Values estimated by a neural network for materials that may not exist.

We ran ML-DFT (r2SCAN) on tetragonal Sc<sub>2</sub>Ni<sub>2</sub>Rh<sub>4</sub>Ag (space group #139) and found that its mean sound speed is 3.16 km/s. We ran ML-DFT (r2SCAN) on orthorhombic Ho<sub>2</sub>B<sub>4</sub>C (space group #71) and found that its width of the photon-energy range with hyperbolic dispersion is 0.000 eV. When rhombohedral Sc<sub>20</sub>Fe<sub>3</sub>Ni<sub>2</sub>Ag<sub>15</sub>Sb<sub>20</sub> (space group #160) is calculated with ML-r²SCAN+rVV10, the energy advantage of parallel spin alignment over the best alternative arrangement is -17 meV per magnetic atom. We ran ML-r²SCAN+rVV10 shifted to the HSE06 gap on Ba2TlAlTe5 (space group Cmc21) and found that its limiting efficiency of a 0.5-micrometre-thick solar cell based on the direct absorption spectrum is 23.0 %. We ran ML-r²SCAN with HSE06 band edges on Nb on Zr's site in La2Zr2O7 (space group Fd-3m) (remark: further charges may be stable) and found that its (-/0) defect level below the bottom of the conduction band is 1.09 eV. When monoclinic Ni<sub>3</sub>B<sub>7</sub>O<sub>13</sub>Cl (space group #10) is calculated with ML-r²SCAN+U and HSE06, the frequency of the highest polar LO mode is 1426 cm^-1. We ran ML-r²SCAN+rVV10 with HSE06 band edges on P3221 SiO2(10-10) on Pnma Ca2Ge(100) and found that its ΔE<sub>c</sub> (SiO<sub>2</sub> relative to Ca<sub>2</sub>Ge) is 2.02 eV. We ran ML-DFT (r2SCAN) on hexagonal Al<sub>2</sub>(TeO<sub>3</sub>)<sub>3</sub> (space group #176) and found that its pressure derivative of the band gap is -65 meV/GPa.